Surrogate-model predictions

InP (indium phosphide), N_{i} migration, singly negative by ML-estimated r2SCAN meta-GGA -> migration barrier 1.43 eV
wurtzite GaN (space group P63mc), P on N's site next to interstitial vanadium (V, which isn't a vacancy) by surrogate HSE06 hybrid DFT -> E_bind (positive means attraction) for E_F at the CBM 0.41 eV
zinc-blende Si0.5Ge0.5, C-for-Si substitution next to a Si self-interstitial, chemically ordered alloy by surrogate HSE06 hybrid DFT (remark: shallow levels aren't counted) -> (+1/+2) defect level above the top of the valence band 0.35 eV
MgO (magnesium oxide), In-for-Mg substitution next to a Na-for-Mg substitution by ML-estimated HSE06 hybrid DFT (remark: shallow levels aren't counted) -> (-1/0) defect level above the top of the valence band 6.5 eV
3C-silicon carbide, K–vacancy pair moving on the Si sublattice, singly positive by ML-predicted HSE06 hybrid DFT -> migration barrier 5.18 eV
rutile germanium dioxide, Be-for-Ge substitution next to a Ge vacancy by surrogate HSE06 hybrid DFT -> E_bind (positive means attraction) for (Be_{Ge}–V_{Ge}) (q = -5) from Be_{Ge} (q = -2) + V_{Ge} (q = -3) -1.14 eV
GaAs (gallium arsenide), Ag-for-Ga substitution next to a Se-for-As substitution by ML-HSE06 hybrid DFT -> E_bind (positive means attraction) for (Ag_{Ga}–Se_{As}) (q = -1) from Ag_{Ga} (q = -2) + Se_{As} (q = +1) 0.93 eV
AlN (aluminum nitride), Al self-interstitial next to interstitial K by surrogate HSE06 hybrid DFT -> E_bind (positive means attraction) for E_F at the CBM 1.33 eV
wurtzite ZnO (space group P63mc), Zr on Zn's site next to interstitial Na by ML-estimated HSE06 hybrid DFT -> E_bind (positive means attraction) for E_F at midgap -0.96 eV
cubic diamond (carbon), substitutional B next to substitutional Ti by ML-estimated HSE06 hybrid DFT (remark: shallow levels aren't counted) -> (-1/0) defect level above the top of the valence band 2.9 eV
α-quartz silica (space group No. 154), P-for-Si substitution next to a Se-for-O substitution by ML-HSE06 hybrid DFT -> E_bind (positive means attraction) for E_F at the CBM 1.39 eV
bixbyite scandium oxide, Br_{i} migration, singly positive by estimated r2SCAN meta-GGA -> migration barrier 1.53 eV
m-hafnium oxide, La-for-Hf substitution next to a P-for-O substitution by estimated HSE06 hybrid DFT (remark: shallow levels aren't counted) -> (0/+2) defect level above the top of the valence band 2.59 eV
CuAu-type In0.5Ga0.5As, Ba-for-Ga substitution next to interstitial N, chemically ordered alloy by ML-HSE06 hybrid DFT -> E_bind (positive means attraction) for (Ba_{Ga}–N_{i}) (q = +1) from Ba_{Ga} (q = 0) + N_{i} (q = +1) 0.52 eV
rhombohedral perovskite lanthanum aluminate, Mg-for-La substitution next to a Se-for-O substitution by estimated HSE06 hybrid DFT -> E_bind (positive means attraction) for (Mg_{La}–Se_{O}) (q = +1) from Mg_{La} (q = -1) + Se_{O} (q = +2) 1.32 eV
C-type yttrium oxide, Al-for-Y substitution next to a P-for-Y substitution by ML-predicted HSE06 hybrid DFT -> E_bind (positive means attraction) for E_F at midgap 0.79 eV
alpha-Al2O3 (space group R-3c), Nb on Al's site next to a vacancy of Al by estimated HSE06 hybrid DFT (remark: shallow levels aren't counted) -> (0/+1) defect level above the top of the valence band 1.06 eV
β-gallium oxide, Fe-for-Ga substitution next to interstitial Cr by ML-HSE06 hybrid DFT -> E_bind (positive means attraction) for (Fe_{Ga}–Cr_{i}) (q = +2) from Fe_{Ga} (q = 0) + Cr_{i} (q = +2) 0.11 eV
TiSi2 (space group Fddd), Ta migration by the vacancy mechanism, C54, on Si's site, paired with a vacancy of Si by ML-estimated r2SCAN meta-GGA -> migration barrier 1.9 eV
β-silicon nitride (space group No. 176), O-for-N substitution next to interstitial Na by ML-estimated HSE06 hybrid DFT -> E_bind (positive means attraction) for (O_{N}–Na_{i}) (q = 0) from O_{N} (q = -1) + Na_{i} (q = +1) 1.42 eV
ordered Hf0.5Zr0.5O2 (space group No. 7), La-for-Hf substitution next to a Mg-for-Zr substitution, chemically ordered alloy by ML-estimated HSE06 hybrid DFT -> E_bind (positive means attraction) for (La_{Hf}–Mg_{Zr}) (q = -1) from La_{Hf} (q = -1) + Mg_{Zr} (q = 0) 0.94 eV
Si (silicon), substitutional C next to substitutional P by surrogate HSE06 hybrid DFT (remark: shallow levels aren't counted) -> (0/+1) defect level above the top of the valence band 0.66 eV
bromellite (beryllium oxide), C-for-O substitution next to a Ge-for-Be substitution by estimated HSE06 hybrid DFT -> E_bind (positive means attraction) for neutral pair from neutral constituents 6.51 eV
Ge (germanium), substitutional Bi next to interstitial Fe by ML-predicted HSE06 hybrid DFT (remark: shallow levels aren't counted) -> (+1/+2) defect level above the top of the valence band 0.18 eV
bixbyite In2O3 (space group Ia-3), W on In's site next to interstitial Cl by ML-predicted HSE06 hybrid DFT -> E_bind (positive means attraction) for neutral pair from neutral constituents -0.29 eV
InGaZnO4 (space group P2/m), N on O's site next to Zr on Ga's site, an ordered alloy by ML-HSE06 hybrid DFT -> E_bind (positive means attraction) for (N_{O}–Zr_{Ga}) (q = +5) from N_{O} (q = +4) + Zr_{Ga} (q = +1) -1.85 eV
m-zirconia, Ba-for-Zr substitution next to a Ga-for-Zr substitution by surrogate HSE06 hybrid DFT (remark: shallow levels aren't counted) -> (-1/0) defect level below the bottom of the conduction band 4.37 eV
BN (space group F-43m), Mg on B's site next to interstitial F by estimated HSE06 hybrid DFT (remark: shallow levels aren't counted) -> (-2/-1) defect level above the top of the valence band 2.5 eV
ZnTe (zinc telluride), C-for-Te substitution next to interstitial Cu by ML-predicted HSE06 hybrid DFT (remark: shallow levels aren't counted) -> (-1/+1) defect level above the top of the valence band 0.03 eV
CaF2 (space group Fm-3m), I on F's site next to W on Ca's site by estimated HSE06 hybrid DFT -> E_bind (positive means attraction) for (I_{F}–W_{Ca}) (q = 0) from I_{F} (q = 0) + W_{Ca} (q = 0) 1.2 eV